A fitted model's guesses (not calculations).

compound	symmetry	theory	mean linear thermal expansion at 300 K [ppm/K]
trigonal ordered CdSe0.5S0.5	P3m1, trigonal	ML-r²SCAN	4